| formula | symmetry | case | theory | remark | result |
|---|---|---|---|---|---|
| Ga(010) on a Hf-terminated orthorhombic perovskite-type SrHfO<sub>3</sub>(101) substrate | - | - | ML-r2SCAN+rVV10 with HSE06 band edges | - | barrier height Φ<sub>Bn</sub> 2.44 eV |
| Sr<sub>3</sub>Te<sub>2</sub>Al<sub>4</sub> | C2/m, monoclinic | - | ML-r2SCAN+rVV10 | - | enthalpy of formation -0.83 eV per atom |
| Mg29Ti6BiN4 | P2/m | (001) surface | an ML model of the study of adsorption in HSE06 (starting from r2SCAN's structures) | - | HSE06 ΔE<sub>ads</sub>(S) -1.85 eV |
| bilayer Ge2PSe2 | - | - | ML-r2SCAN+rVV10 | this method failed a lab check | work of separation W<sub>sep</sub> 0.303 J/m2 |